Estimates, from a fitted model

# ML-estimated fundamental band gap [eV]
ZrSe1.8S0.2 = 1.07
P63/m Fe0.4Pr0.6Cl3O12 = 3.65
La3InSi0.25Ge0.25S7 = 2.59
DyScSO3 = 2.96
Er0.98Eu0.01Tb0.01V0.05Al0.95O3 = 4.07
Mn0.2Al0.8N = 3.65
Sr2Ru2O7 = 0.23
K0.08Na0.92F = 10.76
AgPTe3 = 0.82
Al4SnTe7 = 1.84
C0.5Sb0.5 = 1.02
Ce8Sb2S14.25Br0.75 = 2.05
ZnP1.88Te0.12 = 1.78
F-43m MnHgTe2 = 0.75
Cs1.9Tl0.1HfCl6 = 5.21
HTlO = 2.74
Pnma Ge0.32Sn0.68Se = 0.94
PZn2BiO6 = 3.31
NaInAg2Te3 = 1.17
Ni0.95Mn0.05S = 0.53
In8S2.5Te12.5 = 1.08
NaBeN = 2.34
Zn0.96Mg0.04Te = 2.32
P212121 K2Ba2.4Sr0.6V4O14 = 3.16
Ca0.92Sr0.08CuO2 = 1.52
LaS0.98Se0.02F = 2.77
Sm2O2.96C0.04 = 4.85
Ca7Nb6H4O24 = 4.16
ScZnAsO = 1.49
Al3K2LiSe6 = 3.58
MgGa0.94Al0.06O4B = 6.01
Sm(KO)3 = 3.85